Neural-network predictions for real and hypothetical materials (not first-principles results).

In0.58Sn0.31Ge0.11Ox glass by ML-r2SCAN+rVV10 (remark: a learned potential made the glass) → density 6.55 g/cm³
amorphous Se25Si26S49 by ML-r2SCAN+rVV10 (remark: a learned potential made the glass) → density 2.44 g/cm³
amorphous Hf77La13Nb5Al5 oxide by ML-r2SCAN+rVV10 (remark: a learned potential made the glass) → density 8.53 g/cm³
amorphous As52Si21Te27 by ML-r2SCAN+rVV10 (remark: a learned potential made the glass) → density 4.54 g/cm³
Te0.4Se0.31Ga0.29 glass by ML-r2SCAN+rVV10 (remark: a learned potential made the glass) → density 5.11 g/cm³
amorphous Al53Zr31W16 oxide by ML-r2SCAN+rVV10 (remark: a learned potential made the glass) → density 4.77 g/cm³
hafnium lanthanum oxynitride glass (Hf0.92La0.08O0.94N0.68) by ML-r2SCAN+rVV10 (remark: a learned potential made the glass) → density 9.68 g/cm³
amorphous Si61Al39 oxynitride with 19% N by ML-r2SCAN+rVV10 (remark: a learned potential made the glass) → density 2.70 g/cm³